Q: What does ML-r²SCAN+rVV10 shifted to the HSE06 gap give for C$_{12}$H$_8$P$_8$ [P$\bar{1}$, #2]?
A: The birefringence at a wavelength of 589 nm is 0.4.

Task: estimate the ML-r²SCAN+rVV10 shifted to the HSE06 gap result for Sc2Ni2SnTe [I-42d].
Answer: birefringence at a wavelength of 589 nm 0.11

Task: estimate the ML-r²SCAN shifted to the HSE06 gap result for NaLiSnO$_3$ [C2/m, #12].
Answer: birefringence at a wavelength of 589 nm 0.04

Q: What does ML-r²SCAN shifted to the HSE06 gap give for Li$_7$B$_{18}$Br [Amm2, #38]?
A: The birefringence at a wavelength of 589 nm is 0.12.